This document contains no calculations or measurements, only machine-learned estimates of what each named method would give. Some random noise has been added.

If you need the binding energy (cost of moving the two defects far apart, all species neutral) for a pair of adjacent defects in Si comprising the Sc_i defect and substitutional C on the Si site, ML-predicted HSE06 gives 0.23 eV.
Here the relaxed interfacial work of separation for Pt(111) on PdCoO2(01-12) (delafossite structure) with a sheet density of 6.8e14 S atoms per cm² where the two meet (remark: not checked against measurements) is given by ML-predicted r2SCAN as 0.34 J/m².
In the case of the Cd (hcp)/Si(001) interface with an extra Zn atom between lattice sites (remark: an idealized interface), the interfacial dopant segregation energy from ML-predicted r2SCAN is -1.4 eV.
Density functional theory with ML-predicted HSE06 puts the neutral-pair binding energy (positive when the pair is more stable than its separate neutral parts) for silicon with W substituting for Si sitting right next to the Nb_Si substitutional defect at about 3.1 eV.
According to ML-predicted HSE06, the pair binding energy (energy of the isolated neutral defects minus that of the neutral pair) for a defect pair in Si (Fd-3m) with a single B interstitial next to the Ga_Si substitutional defect equals 1.67 eV.
Here the work of separation after relaxation for an overlayer of AgMg(110) on Si-ended 312 MAX-type Ti3SiC2(0001) with H at a coverage of 0.58 ML at the buried interface (remark: not checked against measurements) is given by ML-predicted r2SCAN as 0.76 J/m².
Note that the ML-predicted HSE06 defect binding energy (pair and separate parts all uncharged, positive means bound) for the first-neighbour pair formed by the V_Zn defect and one Hf atom in place of a host Zn atom in wurtzite ZnO is 3.5 eV.
When Bi occupying one O site immediately neighbouring the W_i defect in Y2O3 is treated with ML-predicted HSE06, the complex binding energy (sum of the two neutral formation energies minus that of the neutral pair) is 3.24 eV.
Estimated trap binding energy (last interstitial only, all species neutral, positive if trapped) for a vacancy decorated with three N on adjacent substitutional sites in silicon with the B_i defect attached (ML-predicted HSE06): 2.67 eV.
In ML-predicted HSE06, the pair binding strength (energy by which the neutral pair lies below its separate neutral constituents) associated with a defect pair in Si with a single Al interstitial next to an extra Mn atom between lattice sites is 1.1 eV.
When the ZrSi/Ge(110) heterointerface hosting Si on the Ge sublattice (remark: an idealized interface) is treated with ML-predicted r2SCAN, the interface segregation energy is 0.1 eV.
With ML-predicted HSE06, the binding energy for the 1NN complex of P at a site normally held by O with an interstitial Co atom in ZrO2 (remark: all defects neutral) is 2.9 eV.
We consider the Cd(0001)/B-ended AlB2(0001) (aluminium diboride structure) junction incorporating Mn at an areal density of 11.0 nm^-2 (remark: this method has passed no lab check, and failed one on pairs that react), for which the ML-predicted r2SCAN+rVV10 relaxed work of separation (impurity left on the energetically preferred surface) is about 2.3 J/m2.
